These calculated values have been blurred a little, so none is exact.

System: B hopping between interstitial positions in β-trisilicon tetranitride (+1 charge state); functional: approximate r²SCAN; ΔE$_m$ ([0 0 1] direction): about 1.29 eV.
In the approximate HSE description of In hopping between interstitial positions in zinc telluride (+1 charge state) (remark: The lowest form's or the saddle's largest moves, in the smaller cell and then in HSE06, add up to over 0.8 Å, so HSE06's value is less sure), the ΔE$_m$ for 3D migration is 0.76 eV.
Approximate r²SCAN | H hopping between interstitial positions in rutile titanium(IV) oxide (+1 charge state) (remark: The test that the top is a first-order saddle didn't settle) | ΔE$_m$ ([0 0 1] direction) | 0.75 eV
What does approximate HSE give for the ΔE$_m$ for 3D migration of Mo migration by the interstitial mechanism in Sc2O3 (Ia-3, bixbyite, charge +2, unpaired electrons: 2)? about 2.64 eV.
Approximate HSE migration energy for two-dimensional diffusion in the (0 0 1) plane for As migration by the vacancy mechanism in BN (P63/mmc, hexagonal, on N's site, paired with a vacancy of N, charge +1): about 5.31 eV.
[approximate r²SCAN] The migration energy for two-dimensional diffusion in the (1 0 0) plane for F hopping between interstitial positions in monoclinic zirconium(IV) oxide (-1 charge state) (remark: The lowest form's or the saddle's largest moves, in the smaller cell and then in HSE06, add up to over 0.8 Å, so HSE06's value is less sure) is about 1.45 eV.
For diffusion of C-site N via C vacancies in diamond-cubic carbon (neutral, unpaired electrons: 1), approximate r²SCAN gives the ΔE$_m$ for 3D migration as 5.57 eV.
For Ge migration by the vacancy mechanism in La2O3 (P-3m1, hexagonal, on La's site, paired with a vacancy of La, charge -2) (remark: The lowest form's or the saddle's largest moves, in the smaller cell and then in HSE06, add up to over 0.8 Å, so HSE06's value is less sure), approximate r²SCAN gives the migration energy for two-dimensional diffusion in the (0 0 1) plane as about 1.89 eV.
Note on Ga hopping between interstitial positions in monoclinic zirconium(IV) oxide (+1 charge state): ΔE$_m$ ([1 0 1] direction) with approximate HSE is about 2.77 eV.
For reference, the approximate HSE ΔE$_m$ for 3D migration for Cr hopping between interstitial positions in zinc monoselenide (+2 charge state, unpaired electrons: 4) is 0.42 eV.
This section concerns Al migration by the vacancy mechanism in Ti (P63/mmc, hcp, on Ti's site, paired with a vacancy of Ti), whose migration energy for two-dimensional diffusion in the (0 0 1) plane in approximate r²SCAN is about 1.13 eV.
If approximate HSE is used for diffusion of Ti-site Sn via Ti vacancies in anatase titanium(IV) oxide (-4 charge state) (remark: The r2SCAN search in 96 sites also met a path whose top is at only about 2.1 eV), the resulting ΔE$_m$ for 3D migration is about 2.53 eV.
As for In migration by the vacancy mechanism in Al2O3 (R-3c, corundum, on Al's site, paired with a vacancy of Al, charge -3), the ΔE$_m$ for 3D migration with approximate r²SCAN comes out at about 2.84 eV.
[approximate HSE] The migration energy for two-dimensional diffusion in the (0 0 1) plane for diffusion of O-site C via O vacancies in hexagonal lanthanum sesquioxide (neutral) is about 1.14 eV.
Applied to Cu migration by the interstitial mechanism in C (Fd-3m, diamond-cubic, charge +1) (remark: The lowest form's or the saddle's largest moves, in the smaller cell and then in HSE06, add up to over 0.8 Å, so HSE06's value is less sure), approximate HSE gives the ΔE$_m$ for 3D migration as 0.75 eV.
Property: ΔE$_m$ for 3D migration; system: B hopping between interstitial positions in gallium monoarsenide (-1 charge state); approximate HSE value: 0.66 eV.
The approximate HSE functional places the ΔE$_m$ for 3D migration for Mg hopping between interstitial positions in bixbyite yttrium sesquioxide (+2 charge state) at 1.51 eV.
Next is F migration by the interstitial mechanism in BN (F-43m, zinc-blende, charge +1) (remark: r2SCAN's barrier changed by +0.38 eV from the smaller supercell to the larger, so it may not be converged in the cell's size), where approximate HSE puts the ΔE$_m$ for 3D migration at 2.15 eV.
